crystal & space group & method & G-modulus [GPa] \\
\hline
B$_{4}$CaZr & P6/mmm & ML-r²SCAN+rVV10 & 169 \\
In$_{2}$LaO$_{6}$Sc & I4$_{1}$/amd & ML-r2SCAN & 53 \\
Ga$_{6}$O$_{26}$Zn$_{17}$ & P1 & ML-r²SCAN+U & 47.1 \\
DyMnSi & Pnma & ML-r2SCAN & 60 \\
Li$_{21}$Pd$_{7}$Pt$_{36}$Zn & Im-3m & ML-r2SCAN & 62 \\
La3Pt3As4 & I-43d & ML-r2SCAN & 29.2 \\
Ag$_{3}$Au$_{9}$NiSr$_{3}$Zn$_{3}$ & P2$_{1}$/m & ML-r2SCAN & 23.1 \\
As$_{2}$Pd$_{17}$ & R3 & ML-r²SCAN+rVV10 & 32.8 \\
Cs$_{8}$MgSb$_{8}$Zn$_{7}$ & I4/mmm & ML-r²SCAN+rVV10 & 11.8 \\
B$_{2}$NiW & Pnma & ML-r2SCAN & 169 \\
Li$_{2}$Mn$_{5}$O$_{16}$Si$_{5}$ & P1 & ML-r²SCAN+U & 34.5 \\
Cu$_{5}$Mo$_{2}$Pd$_{14}$RuZr$_{6}$ & C2 & ML-r2SCAN & 72 \\
Sc3Al2Ag3Sn4Au6 & R-3m & ML-r2SCAN & 28.6 \\
CaV6S15 & I41/amd & ML-r²SCAN+U & 15.9 \\
FrPa$_{2}$RbSe$_{6}$ & Fm-3m & ML-r²SCAN+rVV10 & 25.5 \\
Al$_{2}$LiN$_{4}$Nb & P2$_{1}$ & ML-r2SCAN & 76 \\